Estimates, from a fitted model

# ML-estimated formation energy [eV/at.]; ML-estimated average atomic volume [Å³]; ML-estimated bulk modulus [GPa]
In$_{1.14}$Cu$_{0.86}$Se$_{2.7}$: -0.50 24 44.8
ZrIn$_{3}$: -0.36 22 79
Ir$_{0.97}$Mn$_{0.03}$N$_{0.99}$: 0.16 10.7 334
Cu$_{0.92}$Co$_{1.9665}$Mn$_{0.1035}$S$_{4}$: -0.51 15.3 114
Mn$_{7}$GeO$_{12}$: -2.0 10.3 174
AlHO5Pr2: -3.3 11.6 137
Ba$_{3}$CrAgH$_{24}$O$_{17}$: -1.4 9.9 31.3
AlNi$_{2}$: -0.49 11.6 172
MgHF$_{0.8}$Cl$_{0.2}$: -1.9 11.3 55
Bi$_{2}$O$_{9}$Sn$_{3}$: -1.7 13.3 134
ZnGa$_{3}$ (No. 204): -0.06 18.5 62
ZnH2: 0.04 11.1 23.2
Ba2Ni5: -0.09 19.4 62
Na$_{2}$Cu$_{3}$O$_{4}$ (No. 71): -1.1 12.1 64
K$_{2}$IrO$_{3}$: -1.4 16.1 58
Cs$_{4}$CdBi$_{2}$F$_{12}$: -2.6 20 32.4